Estimates from a network trained on simulations for possibly hypothetical materials (not first-principles results)

Q: What does ML-HSE06 + SOC give for Si0.0625Ge0.9375/Si0.21875Ge0.65625Sn0.125 on Si0.75Ge0.25(001) (remark: this method failed a lab check)?
A: The electron barrier from the first layer into the second is -0.15 eV.

Q: What does ML-r²SCAN with HSE06 band edges give for Er on Y's site in Y3ScO6 (R-3) (in the growth that favours it most) (remark: further charges may be stable)?
A: The formation energy with Fermi level in mid gap is 0.08 eV.

Q: What does ML-r2SCAN meta-GGA give for CaHg2O2 (P63/mmc)?
A: The hole mass is 0.92 m_e.

Q: What does ML-r2SCAN meta-GGA give for Tm4CoTc6Ni (P63/mmc)?
A: The formation energy is -0.31 eV/atom.

Q: What does ML-r²SCAN+rVV10 give for MoO2(−101) covered by CoAl(110) (remark: this method failed a lab check)?
A: The work of separation is 1.92 J/m².

Task: estimate the ML-HSE06 hybrid DFT result for PaVSiO6 (P312).
Answer: estimated band gap 2.64 eV

Q: What does ML-r²SCAN+U give for the (0001) surface of Ba3Ca9N8 (R-3)?
A: The surface energy is 0.53 J/m2.

Q: What does ML-r²SCAN+rVV10 with HSE06 band edges give for the Co(0001)/SnSe2 monolayer contact (remark: this method failed a lab check)?
A: The electron barrier is 0.12 eV.

Task: estimate the ML-r2SCAN meta-GGA result for NaTmMo2O8 (P-3m1) (remark: without LO-TO splitting).
Answer: highest zone-center phonon frequency 992 cm-1

Q: What does ML-r2SCAN meta-GGA give for the (40-1) surface of Au8Al2Sn (C2/m)?
A: The work function is 4.72 eV.

Q: What does ML-r²SCAN+rVV10 give for Pm-3m TmMg(111) on Pm-3m YPd3(111) (remark: this method failed a lab check)?
A: The work of separation is 2.97 J/m².

Task: estimate the ML-GW (G0W0@r²SCAN) result for Si12Te15IrAuSe11 (I4/m).
Answer: estimated band gap 1.83 eV

Task: estimate the ML-r²SCAN with HSE06 band edges result for interstitial H in NbXeF7 (P21/c) (in the growth that favours it most) (remark: further charges may be stable).
Answer: formation energy with Fermi level in mid gap 0.59 eV

Q: What does ML-r²SCAN+rVV10 with HSE06 band edges give for a film of hexagonal Be(10-10) on rhombohedral Ba2BiSbO6(01-12), coincidence cell 3 (remark: this method failed a lab check)?
A: The electron barrier is 1.00 eV.

Q: What does ML-r2SCAN meta-GGA give for Si2IrB10 (Pbam)?
A: The bulk modulus is 200 GPa.

Q: What does ML-r2SCAN meta-GGA give for an isolated Ag solute atom in Sc (P63/mmc)?
A: The heat of solution from its element is -0.12 eV.

Q: What does ML-HSE06 hybrid DFT give for the (001) surface of MnGa2Se4 (I-4) (from the bulk band edges)?
A: The ionization energy is 6.79 eV.

Q: What does ML-r2SCAN meta-GGA give for K3W2O7I (P63/mmc)?
A: The electronic permittivity is 2.88.

Task: estimate the ML-r²SCAN+U and HSE06 result for LiV4Cr3F14 (P-1).
Answer: electronic permittivity 2.65

Task: estimate the ML-HSE06 hybrid DFT result for CsBe2SbCl8 (R-3).
Answer: estimated band gap 4.15 eV

Task: estimate the ML-r²SCAN with HSE06 band edges result for tellurium at the nitrogen position (Te_N) in ScAl7N8 (Cm) (remark: further charges may be stable).
Answer: transition level above valence band (+1/0) 4.29 eV

Q: What does ML-r²SCAN+D3 give for a-As19Ge14Te67 (remark: a learned potential made the glass)?
A: The formation energy is 0.10 eV/atom.

Q: What does ML-r2SCAN meta-GGA give for the (101) surface of RhB (Pnma)?
A: The work function is 5.06 eV.

Task: estimate the ML-r2SCAN meta-GGA result for TcTi on amorphous HfO2 with 7 O/nm² between them (remark: a learned potential made the glass; this method failed a lab check).
Answer: effective work function 4.15 eV